compound, symmetry, method, remark, highest phonon wavenumber at q = 0 (without LO–TO splitting) [cm^-1]
orthorhombic K2 Mo1 O8 P1 Yb1, Ibca, ML-r2SCANh, without LO-TO splitting, 1146
monoclinic As1 F8 Sb1, P21/m, ML-r2SCAN+rVV10, without LO-TO splitting, 756
tetragonal Ag2 Se4 Si1 Zn1, I-42m, ML-r2SCAN+rVV10, without LO-TO splitting, 416
monoclinic F1 Nb1 O7 Ta2, Cm, ML-PBEsol+U, without LO-TO splitting, 945
CsIn3O5, Pnma, ML-DFT-r2SCAN, without LO-TO splitting, 656
rhombohedral ordered Cd0.8Zn0.2Te, R3m, ML-r2SCAN+rVV10, without LO-TO splitting, 180
Rb3MnH5, I4/mcm, ML-DFT-r2SCAN, without LO-TO splitting, 1412
SrSbV(PO4)2F2, P-1, ML-r2SCAN+U, without LO-TO splitting, 1147
V5Cr5O18, C222, ML-r2SCAN+U, without LO-TO splitting, 803
trigonal Al1 La3 Nd1 O12 Sc3, P3, ML-DFT-r2SCAN, without LO-TO splitting, 727
HgMg4S5, R3m, ML-r2SCAN+rVV10, without LO-TO splitting, 404
rhombohedral Fe1 O4 P1, R-3c, ML-r2SCAN+rVV10, without LO-TO splitting, 1157
KYO2, P63/mmc, ML-r2SCANh, without LO-TO splitting, 526
orthorhombic Bi1 Rh1, Imma, ML-DFT-r2SCAN, without LO-TO splitting, 193
monoclinic Au1 Cs2 O4 Sb1, C2/c, ML-DFT-r2SCAN, without LO-TO splitting, 762
cubic ordered Al2Zn1.5Cd4.5Te3O6, P-43m, ML-DFT-r2SCAN, without LO-TO splitting, 751
tetragonal F4 Mo1 O3 Ra2, P-4, ML-DFT-r2SCAN, without LO-TO splitting, 907
rhombohedral B1 O3 Sc1, R-3c, ML-DFT-r2SCAN, without LO-TO splitting, 1232
monoclinic Cl5 Pu1 Tl1, C2/c, ML-r2SCAN+U, without LO-TO splitting, 300
tetragonal As1 Cu1 Zr4, P4/mcc, ML-DFT-r2SCAN, without LO-TO splitting, 249
ZnAu2O4, I41/a, ML-DFT-r2SCAN, without LO-TO splitting, 647
CaYMg17, R3m, ML-DFT-r2SCAN, without LO-TO splitting, 320
Ba2V3O9, P21, ML-PBEsol+U, without LO-TO splitting, 943
SnV3O8, Cm, ML-r2SCAN+U, without LO-TO splitting, 860